tetragonal Pd5ErAs (No. 123); ML-DFT-r2SCAN; shear modulus: 52 GPa